Surrogate-model predictions

[ML-r2SCAN+rVV10] F-43m TmNiSb(100) on F-43m CdTe(100): interfacial work of separation = 1.53 J/m2
[ML-r2SCAN+rVV10] hexagonal Re (0001)/cubic CoSi2 (111) stack: interfacial work of separation = 4.36 J/m2
[ML-r2SCAN+rVV10] hexagonal Cd (0001)/hcp Er (10-10) stack: interfacial work of separation = 1.96 J/m2
[ML-r2SCAN+rVV10] Sn (100)/ZrO2 (001) (baddeleyite structure) stack (remark: this method failed a lab check: a work of adhesion's change between two substrates): interfacial work of separation = 0.62 J/m2
[ML-r2SCAN+rVV10] MgCu2-type HfMo2 (110)/trigonal MgO2H2 (0001) stack (remark: this method failed a lab check: work of separation): interfacial work of separation = 1.03 J/m2
[ML-r2SCAN+rVV10] hexagonal Sr (10-11)/tetragonal ZnCN2 (100) stack (remark: this method failed a lab check: work of separation): interfacial work of separation = 1.18 J/m2
[ML-r2SCAN+rVV10] tetragonal NbAs (101)/hexagonal BaAg5 (0001) stack: interfacial work of separation = 1.81 J/m2
[ML-r2SCAN+rVV10] P4/mcc NbTe4(100) on P63/mmc Ru(0001): interfacial work of separation = 1.8 J/m2